Estimated by a model fitted to DFT

monoclinic ordered Hf₀.₅Zr₀.₅O₂ [#7], complex of Zn at the Hf position and C at the Zr position, an ordered alloy by estimated HSE06 (remark: shallow levels aren't counted) => trap level Et − Ev (4-/6-) 5.24 eV